Estimated by a model fitted to DFT

{"compound": "Fm-3m Pd(100) on I41/amd Mo2N(100)", "method": "estimated r2SCAN+rVV10", "interface separation energy [J/m²]": 3.77}
{"compound": "cobalt disilicide (110) on top of copper tungsten sulfide (001)", "method": "estimated r2SCAN+rVV10", "remark": "this method failed a lab check: work of separation", "interface separation energy [J/m²]": 0.55}